Surrogate-model predictions

With ML-estimated HSE06, we obtain for N at a Si site next to O at a C site in 4H-SiC (remark: shallow levels aren't counted) a ε(0/-1) − E_V of 2.92 eV.
With ML-HSE06, we obtain for a Fe atom occupying a Sn site next to a Ge_Sn substitution in litharge-type SnO a fixed-charge binding energy (q = 0) of -0.01 eV.
Calculations on interstitially diffusing In carrying total charge +1 in WS2 (bulk 2H) with ML-HSE06 yield a hopping barrier for long-range diffusion of 1.41 eV.
Calculations on a complex of Ga substituting for Hf and the Be_Zr substitutional defect at nearest-neighbour separation in HfZrO4 (Pc) (an ordered alloy) with ML-HSE06 yield an energy lowering upon pairing, Be_Zr(0) + Ga_Hf(-1) → Be_Zr–Ga_Hf(-1) of 0.9 eV.
With surrogate HSE06, we obtain for interstitial Nb diffusion in Si3N4 (P63/m) (β-phase, charge +2) a diffusion barrier of 1.27 eV.
Calculations on N in interstitial configuration [+1] in zinc-blende AlAs with ML-estimated r2SCAN yield a long-range migration barrier of 1.61 eV.
Calculations on Ag on Hf's site next to As on O's site in monoclinic HfO2 with ML-HSE06 (remark: shallow levels aren't counted) yield a location of ε(-2/-3) above the valence band edge of 3.33 eV.
Calculations on the nearest-neighbour pair of one B atom in place of a host Zn atom and a single Si atom replacing Zn in zinc-blende ZnTe with ML-estimated HSE06 yield a binding energy with the Fermi level at the valence band's top of -0.34 eV.
Calculations on the nearest-neighbour configuration of the Na_i defect and S occupying one C site in C (Fd-3m) with estimated HSE06 yield an energy released by the reaction S_C(+1) + Na_i(+1) → S_C–Na_i(+2) of -0.73 eV.
Calculations on an Au_Si substitution paired with a Be atom at an interstitial site in silicon with surrogate HSE06 yield a binding energy (Fermi level at the valence band's top) of 0.54 eV.
Calculations on interstitial Zr diffusion in InP (F-43m) (zinc-blende, charge +1) with surrogate r2SCAN yield a migration enthalpy of 1.61 eV.
With surrogate HSE06, we obtain for a nearest-neighbor pair of an extra, interstitial N atom and substitutional F on the O sublattice in hexagonal La2O3 a binding energy (positive if they attract) (F_O(+1) + N_i(-1) → F_O–N_i(0)) of 0.38 eV.
Calculations on the Nb_Ga-Si_Ga pair in zinc-blende GaP with ML-HSE06 yield a binding energy of the pair in charge state 0 of 0.43 eV.
Calculations on Cd on the Al site paired with In at an Al site in alpha-Al2O3 (R-3c) with ML-HSE06 yield a binding energy of the pair in charge state +1 of 0.12 eV.
With ML-estimated r2SCAN, we obtain for Sb in interstitial configuration in charge state +5 in garnet Y3Al5O12 a migration barrier of 2.01 eV.
With ML-predicted HSE06, we obtain for the As_O substitutional defect and Cd substituting for Cu on neighbouring sites in Cu2O (Pn-3m) a pair binding energy at total charge 0 of 0.94 eV.
With surrogate HSE06, we obtain for a nearest-neighbor pair of an extra, interstitial F atom and Sc in place of one Si atom in HfSiO4 (I41/amd) a binding energy at E_F = the valence band's top of 0.87 eV.
With ML-estimated HSE06, we obtain for Ta on In's site next to interstitial K in bixbyite In2O3 a binding energy with the Fermi level at the conduction band's bottom of -0.61 eV.
With ML-estimated HSE06, we obtain for a Be atom occupying a W site paired with a Mo atom occupying a W site in 2H-WSe2 (P63/mmc) (remark: shallow levels aren't counted) a ε(-2/-3) referenced to the valence band edge of 1.14 eV.
With ML-estimated HSE06, we obtain for the nearest-neighbour configuration of the Zr_Ga substitutional defect and interstitial Fe in β-Ga2O3 (C2/m) a complex binding energy for total charge +2 of -0.47 eV.
Calculations on the nearest-neighbour pair of an interstitial Mn atom and a single Li atom replacing Si in zircon, ZrSiO4 with ML-estimated HSE06 yield a binding energy (positive if they attract) (between neutral defects) of 7.58 eV.
With ML-estimated HSE06, we obtain for interstitial H atoms, q = -1 in SiO2 (P3221) (α-quartz) a kinetic barrier to long-range diffusion of 0.82 eV.
Calculations on B on N's site next to interstitial Li in h-BN (P63/mmc) with ML-predicted HSE06 yield a binding energy of the complex formed via B_N(-2) + Li_i(+1) → B_N–Li_i(-1) of 3.41 eV.
With ML-estimated HSE06, we obtain for Li on Sn's site next to Nb on Sn's site in rutile SnO2 a binding energy of the +2 complex of 0.3 eV.